ML-r2SCAN+rVV10 gives AlGeIr in P4/nmm an average volume per atom of 15.8 Å3/atom.
ML-DFT-r2SCAN predicts that PuAl3V5W7 in R-3m has an average volume per atom of 15.7 Å3/atom.
ML-r2SCAN+rVV10 predicts that BiHgSi in Cmcm has an average volume per atom of 27.1 Å3/atom.
ML-DFT-r2SCAN gives NiRu2Cu2 in C2/m an average volume per atom of 12.2 Å3/atom.